Estimates for ideal, clean interfaces

P42/mnm tantalum dioxide (101)/P-62m palladium silicide (11-21) junction
functional: estimated r²SCAN+rVV10
work of separation: 2.34 J/m²

Pm-3m NdZn(110)/I4/m barium calcium tungstate (112) junction
functional: estimated r²SCAN+rVV10
remark: this method failed a lab check: work of separation
work of separation: 1.5 J/m²

Im-3m Cs(100) on R-3m RbNdS2(10-14)
functional: estimated r²SCAN+rVV10
remark: this method failed a lab check: work of separation
work of separation: 0.29 J/m²

Im-3m molybdenum(111)/Fm-3m calcium fluoride (111) junction
functional: estimated r²SCAN+rVV10
remark: this method failed a lab check: work of separation
work of separation: 0.73 J/m²

I4/mcm TiSb2(110) on Fm-3m Ag(110)
functional: estimated r²SCAN+rVV10
work of separation: 1.74 J/m²

Pm-3m cesium lead chloride (110)/Pnma calcium hydride (011) junction
functional: estimated r²SCAN+rVV10
work of separation: 0.67 J/m²

Pm-3m PrMg(110) on R-3m NaTmS2(10-14)
functional: estimated r²SCAN+rVV10
remark: this method failed a lab check: work of separation
work of separation: 1.32 J/m²

P63/mmc Lu(10-11) on P-62m Pd2Si(10-10)
functional: estimated r²SCAN+rVV10
work of separation: 3.9 J/m²

Pnma bismuth sulfide (100)/F-43m zinc sulfide (100) junction
functional: estimated r²SCAN+rVV10
work of separation: 0.42 J/m²

P63/mmc zirconium(10-11)/R-3m MgB9N(10-11) junction
functional: estimated r²SCAN+rVV10
remark: this method failed a lab check: work of separation
work of separation: 4.46 J/m²

Pnnm iron diphosphide (010)/R-3 sodium bismuthate (0001) junction
functional: estimated r²SCAN+rVV10
work of separation: 0.28 J/m²

P6/mmm SrAg5(10-10)/Ccce AuSn4(001) junction
functional: estimated r²SCAN+rVV10
work of separation: 1.44 J/m²

P21/c molybdenum dioxide (010)/P-3m1 hafnium disulfide (0001) junction
functional: estimated r²SCAN+rVV10
remark: this method failed a lab check: work of separation
work of separation: 0.21 J/m²

Fm-3m iridium(100)/I41/amd terbium vanadate (110) junction
functional: estimated r²SCAN+rVV10
remark: this method failed a lab check: work of separation
work of separation: 1.44 J/m²

P4/mmm TaRu(101)/Pm-3n tungsten(100) junction
functional: estimated r²SCAN+rVV10
work of separation: 5.37 J/m²

Pnnm iron diselenide (010)/I4/mmm Sm2O2Te(103) junction
functional: estimated r²SCAN+rVV10
work of separation: 0.69 J/m²

P213 PdGa(100)/Fm-3m titanium nitride (100) junction
functional: estimated r²SCAN+rVV10
work of separation: 1.43 J/m²

P63/mmc Ti(10-10) on Cmcm Fe3Al2Si4(010)
functional: estimated r²SCAN+rVV10
work of separation: 4.39 J/m²

sodium(110) coating on zinc metatitanate (0001)
functional: estimated r²SCAN+rVV10
remark: this method failed a lab check: a work of adhesion's change between two substrates
work of separation: 1.2 J/m²

Pnma dinickel germanide (100)/P63/mmc AuSn(0001) junction
functional: estimated r²SCAN+rVV10
work of separation: 2.3 J/m²

Pnma SnS(100) on R-3m Sr2NBr(10-14)
functional: estimated r²SCAN+rVV10
work of separation: 0.8 J/m²

C2/m Ta2Te3(20-1)/R-3m PtTe(0001) junction
functional: estimated r²SCAN+rVV10
work of separation: 0.35 J/m²

Fd-3m LuIr2(100) on I41md TaP(001)
functional: estimated r²SCAN+rVV10
work of separation: 4.59 J/m²

Fm-3m NdSe(100) on Im-3m Cs(100)
functional: estimated r²SCAN+rVV10
work of separation: 0.34 J/m²

P63/mmc ZrNi3(10-11) on Pnma YCuS2(100)
functional: estimated r²SCAN+rVV10
remark: this method failed a lab check: work of separation
work of separation: 2.09 J/m²

P63/mmc copper aluminum oxide (10-10)/P4mm barium titanate (100) junction
functional: estimated r²SCAN+rVV10
work of separation: 1.03 J/m²

I41/amd tin(100)/Fd-3m LiZn(110) junction
functional: estimated r²SCAN+rVV10
work of separation: 1.44 J/m²

P213 PdGa(100)/Fm-3m niobium nitride (100) junction
functional: estimated r²SCAN+rVV10
work of separation: 1.69 J/m²

P4/mmm NbRu(111) on I4/mmm La2BiO2(103)
functional: estimated r²SCAN+rVV10
work of separation: 2.22 J/m²

C2/m Pt3Si(10-1)/Pm-3m SrHg(110) junction
functional: estimated r²SCAN+rVV10
work of separation: 2.45 J/m²

Pm-3m HoHg(110)/P-3m1 lanthanum oxide (0001) junction
functional: estimated r²SCAN+rVV10
remark: this method failed a lab check: work of separation
work of separation: 1.43 J/m²

Im-3m molybdenum(100)/I4/mcm pentaniobium trisilicide (100) junction
functional: estimated r²SCAN+rVV10
work of separation: 4.6 J/m²